Estimated by a model fitted to DFT

| Compound | Space group | Case | Theory | Result |
|---|---|---|---|---|
| Si3N4 | - | C_N–V_N complex in charge state 0, β-phase | estimated HSE06 | activation energy for migration 5.18 eV |
| ZnS | F-43m | interstitial Cu [0], zinc-blende | surrogate r2SCAN | energy barrier for diffusion (excluding formation) 0.4 eV |
| Al2O3 | - | -1 state of Br_O + V_O complex, θ-phase | surrogate HSE06 | migration energy 4.54 eV |
| BeO | P63mc | tantalum migration by the vacancy mechanism, wurtzite, on Be's site, paired with a vacancy of Be, charge +1 | surrogate r2SCAN | energy barrier for diffusion (excluding formation) 2.75 eV |
| hexagonal La2O3 | - | Ta_i in the +5 charge state | ML-predicted r2SCAN | hopping barrier for long-range diffusion 2.27 eV |
| α-quartz SiO2 | - | Y_int^+3 | ML-estimated HSE06 | migration barrier 0.58 eV |
| SiGe, ordered as zinc blende (the real alloy is random) | - | Nb on interstitial sites with charge +3 | estimated r2SCAN | migration enthalpy 1.73 eV |
| GaSb | F-43m | mobile interstitial P with charge -1, zinc-blende | ML-predicted r2SCAN | migration energy 0.84 eV |
| GeO2 | - | P on interstitial sites in the +3 charge state, α-quartz | estimated r2SCAN | migration enthalpy 1.31 eV |
| CdTe | F-43m | interstitial Ar atoms carrying total charge 0, zinc-blende | ML-HSE06 | long-range migration barrier 0.8 eV |
| YF3 | Pnma | interstitial Ta diffusion, orthorhombic, charge +2 | ML-r2SCAN | diffusion barrier 1.74 eV |
| CoSi2 | - | Zr on the Si site paired with a Si vacancy, fluorite-type | surrogate r2SCAN | migration enthalpy 2.09 eV |
| silicon | - | Hf interstitial in charge state +4 | estimated r2SCAN | kinetic barrier to long-range diffusion 1.68 eV |
| diamond | - | Si interstitial, q = -2 | ML-predicted HSE06 | hopping barrier for long-range diffusion 4.48 eV |
| CaF2 | - | S(i) in the +2 charge state, fluorite-type | estimated HSE06 | diffusion barrier 1.53 eV |
| BAs | - | +2 state of vacancy-mediated Ca_B (V_B partner), zinc-blende | ML-estimated r2SCAN | kinetic barrier to long-range diffusion 3.6 eV |
| MgO | Fm-3m | Cu on interstitial sites, q = +2, rock-salt | ML-estimated r2SCAN | migration barrier 0.96 eV |
| SnO2 | P42/mnm | W migration by the interstitial mechanism, rutile, charge +2 | surrogate r2SCAN | hopping barrier for long-range diffusion 1.45 eV |
| In2O3 | Ia-3 | Si(i), q = +2, bixbyite | ML-predicted r2SCAN | long-range migration barrier 1.54 eV |
| garnet Y3Al5O12 | - | mobile interstitial Fe, q = +2 | estimated r2SCAN | migration barrier 0.77 eV |
| ZrO2 | - | Ge_i in the +2 charge state, tetragonal | surrogate r2SCAN | long-range migration barrier 1.77 eV |
| 4H-SiC | - | Ti_i^+1 | surrogate HSE06 | migration energy 2.84 eV |
| monoclinic HfO2 | - | mobile interstitial Fe, q = +4 | ML-estimated HSE06 | energy barrier for diffusion (excluding formation) 2.99 eV |
| MoS2 | P63/mmc | interstitial Ta diffusion, bulk 2H, charge +1 | ML-predicted HSE06 | migration energy 1.46 eV |
| ZnSe | - | interstitially diffusing W in the 0 charge state, zinc-blende | estimated r2SCAN | activation energy for migration 1.11 eV |
| bulk hexagonal BN | - | diffusing Cr interstitials in charge state +3 | surrogate r2SCAN | migration enthalpy 0.97 eV |
| SnO | P4/nmm | interstitially diffusing Co in charge state +1, tetragonal | ML-r2SCAN | long-range migration barrier 0.72 eV |
| zinc-blende AlAs | - | Ge(i) carrying total charge +2 | ML-r2SCAN | migration barrier 1.41 eV |
| Si2N2O | Cmc21 | interstitially diffusing Ag [-1], orthorhombic | ML-r2SCAN | energy barrier for diffusion (excluding formation) 0.57 eV |
| Ga2O3 | C2/m | La migration by the vacancy mechanism, β-phase, on Ga's site, paired with a vacancy of Ga, charge -3 | surrogate HSE06 | rate-limiting migration barrier 2.35 eV |
| TiO2 | - | Mo interstitial [+2], rutile | ML-predicted r2SCAN | long-range migration barrier 1.65 eV |
| ZnO | P63mc | migration of interstitial Fe, wurtzite, charge +3 | estimated r2SCAN | migration barrier 0.81 eV |